Estimates, from a fitted model

For each compound: ML-estimated incompressibility [gigapascals]; ML-estimated rigidity modulus [GPa]
AuSiV | 150, 66
NaMn6Ge6BO20 | 117, 49
MnSe3As | 32.6, 18
Ti0.93Al0.07 | 105, 46
Si0.23B2P0.77Mn5 | 170, 120
Li0.9Na0.1N3 | 21.3, 15
H4PbC8S2N4 | 14.2, 7.5
CrB4Ir3 | 299, 130